Within ML-DFT (r2SCAN), Zr4Ti5Mn7Cu3Ge [P21/c, No. 14] is found to have an interband ε2 (0.5 eV) of 80.
La5Ga6 [Cmmm] was studied in ML-DFT (r2SCAN), where its interband ε2 (0.5 eV) equals 37.2.
TaAu8Ga6 [R-3, No. 148] was studied in ML-DFT (r2SCAN), where its interband ε2 (0.5 eV) equals 98.
Sc11Au4Ga9 [Cmmm, No. 65] was studied in ML-DFT (r2SCAN), where its interband ε2 (0.5 eV) equals 59.
AsZrIn [Amm2, No. 38] was studied in ML-DFT (r2SCAN), where its interband ε2 (0.5 eV) equals 38.2.
Within ML-DFT (r2SCAN), Sc3Pt2Au [P4/mmm, No. 123] is found to have an interband ε2 (0.5 eV) of 44.3.
Ba9In4Ga9Sn2Pd3 [P-62m, No. 189] was studied in ML-DFT (r2SCAN), where its interband ε2 (0.5 eV) equals 46.
Within ML-DFT (r2SCAN), CuRhAs [Pnma, No. 62] is found to have an interband ε2 (0.5 eV) of 43.7.
Ba2MgScO6 [Fm-3m, No. 225] was studied in ML-r2SCAN+U, where its interband ε2 (0.5 eV) equals 9.7.
Ti9Ni7Ge8 [Pm, No. 6] was studied in ML-DFT (r2SCAN), where its interband ε2 (0.5 eV) equals 44.9.
Within ML-DFT (r2SCAN), Ca2Pt6Ge [C2/m] is found to have an interband ε2 (0.5 eV) of 58.
Within ML-DFT (r2SCAN), MgInSn4 [C2/m] is found to have an interband ε2 (0.5 eV) of 160.
Mg5Ni2 [Pm] was studied in ML-DFT (r2SCAN), where its interband ε2 (0.5 eV) equals 98.
Cu2Zn7Ge2 [C2/m] was studied in ML-DFT (r2SCAN), where its interband ε2 (0.5 eV) equals 105.
Within ML-DFT (r2SCAN), K3Pt4Pb4 [I-43m, No. 217] is found to have an interband ε2 (0.5 eV) of 28.5.
Ta3MnMo3 [Pnnm, No. 58] was studied in ML-DFT (r2SCAN), where its interband ε2 (0.5 eV) equals 94.